Machine-learning estimates, not calculations

FeNi$_3$(110) [Pm-3m] deposited on MgB$_2$(10-10) [P6/mmm] / estimated r2SCAN+rVV10 / W$_{sep}$: 5.9 J/m2
SiO$_2$(101) [P4$_3$2$_1$2] deposited on LaOS(110) [Cmce] / estimated r2SCAN+rVV10 / W$_{sep}$: 1.9 J/m2
LiZn(100) [Fd-3m] deposited on ZrS$_3$(001) [P2$_1$/m] / estimated r2SCAN+rVV10 (remark: this method failed a lab check: work of separation) / W$_{sep}$: 1.1 J/m2
Pmmn Cu3Sn(100) on Fd-3m NdPt2(111) / estimated r2SCAN+rVV10 / W$_{sep}$: 2.8 J/m2
Pr$_2$O$_2$S(0001) [P-3m1] deposited on Al$_2$O$_3$(100) [C2/m] / estimated r2SCAN+rVV10 / W$_{sep}$: 0.8 J/m2
Ta$_2$AlC(0001) [P6$_3$/mmc] deposited on RuGa$_2$(001) [Fddd] / estimated r2SCAN+rVV10 (remark: this method failed a lab check: work of separation) / W$_{sep}$: 4.7 J/m2
Ni$_3$Si(110) [Pm-3m] deposited on MgAg(110) [Pm-3m] / estimated r2SCAN+rVV10 / W$_{sep}$: 3.4 J/m2
FeP$_2$(010) [Pnnm] deposited on InP(110) [F-43m] / estimated r2SCAN+rVV10 / W$_{sep}$: 1.1 J/m2
TiRu(110) [Pm-3m] deposited on HoRh(111) [Pm-3m] / estimated r2SCAN+rVV10 / W$_{sep}$: 3.7 J/m2
NiS(10-11) [R3m] deposited on ScNi$_2$(111) [Fd-3m] / estimated r2SCAN+rVV10 / W$_{sep}$: 3.6 J/m2
Pt$_3$Si(110) [C2/m] deposited on CrB$_4$(001) [Pnnm] / estimated r2SCAN+rVV10 / W$_{sep}$: 3.9 J/m2
Pd(111) [Fm-3m] deposited on Ti$_3$AlC$_2$(0001) [P6$_3$/mmc] / estimated r2SCAN+rVV10 / W$_{sep}$: 5.6 J/m2
Cu(111) on ZrO2(111) (baddeleyite structure) / estimated r2SCAN+rVV10 (remark: this method failed a lab check: a work of adhesion's change between two substrates) / W$_{sep}$: 1 J/m2
Ti(0001) [P6$_3$/mmc] deposited on NbSb$_2$(20-1) [C2/m] / estimated r2SCAN+rVV10 / W$_{sep}$: 3.1 J/m2
B-terminated YB$_2$(0001)–La(111) interface / estimated r2SCAN+rVV10 (remark: this method has passed no lab check, and failed one on pairs that react) / W$_{sep}$: 4.7 J/m2
CoPt(001) [P4/mmm] deposited on Sr$_4$P$_2$O(001) [I4/mmm] / estimated r2SCAN+rVV10 (remark: this method failed a lab check: work of separation) / W$_{sep}$: 1.9 J/m2
NaCl(110) [Fm-3m] deposited on RuAs$_2$(010) [Pnnm] / estimated r2SCAN+rVV10 / W$_{sep}$: 0.5 J/m2
P63/mmc Re(10-11) on C2/m Nb2Se(001) / estimated r2SCAN+rVV10 / W$_{sep}$: 2.8 J/m2
YGa$_2$(0001) [P6/mmm] deposited on Sb$_2$Te(0001) [P-3m1] / estimated r2SCAN+rVV10 / W$_{sep}$: 2.1 J/m2
GaAs(100) [F-43m] deposited on KMgF$_3$(100) [Pm-3m] / estimated r2SCAN+rVV10 / W$_{sep}$: 0.6 J/m2
BaNbO$_3$(100) [Pm-3m] deposited on TiO(20-1) [C2/m] / estimated r2SCAN+rVV10 / W$_{sep}$: 3.4 J/m2
Nb$_3$Te$_4$(10-10) [P6$_3$/m] deposited on Ti$_3$AlC$_2$(0001) [P6$_3$/mmc] / estimated r2SCAN+rVV10 / W$_{sep}$: 2.4 J/m2
FeNi$_3$(100) [Pm-3m] deposited on Ag$_3$Sn(001) [Pmmn] / estimated r2SCAN+rVV10 / W$_{sep}$: 2.9 J/m2
rhombohedral BaSnF₆(101̄0) on an orthorhombic SrCO₃(101) substrate / estimated r2SCAN+rVV10 / W$_{sep}$: 0.4 J/m2
Nb$_6$C$_5$(11-1) [C2/m] deposited on Ta$_5$B$_6$(010) [Cmmm] / estimated r2SCAN+rVV10 / W$_{sep}$: 4 J/m2
TiRu(111) [Pm-3m] deposited on MgS(100) [Fm-3m] / estimated r2SCAN+rVV10 (remark: this method failed a lab check: work of separation) / W$_{sep}$: 1.9 J/m2
PtIn$_2$(111) [Fm-3m] deposited on SiGe(110) [F-43m] / estimated r2SCAN+rVV10 (remark: this method failed a lab check: work of separation) / W$_{sep}$: 1.6 J/m2
P6/mmm LaZn5(0001) on Fm-3m VH2(111) / estimated r2SCAN+rVV10 / W$_{sep}$: 2 J/m2
Fm-3m CaF2(110) on Cmce BaB2Se6(001) / estimated r2SCAN+rVV10 / W$_{sep}$: 0.4 J/m2
Pm-3m YB6(110) on Pm-3m LuPd(110) / estimated r2SCAN+rVV10 / W$_{sep}$: 2.8 J/m2
Ga(010) on Ti-ended CaTiO3(010) (orthorhombic perovskite structure) / estimated r2SCAN+rVV10 (remark: this method failed a lab check: a work of adhesion's change between two substrates) / W$_{sep}$: 0.9 J/m2
LiGa(111) [Fd-3m] deposited on Fe(110) [Im-3m] / estimated r2SCAN+rVV10 / W$_{sep}$: 2.3 J/m2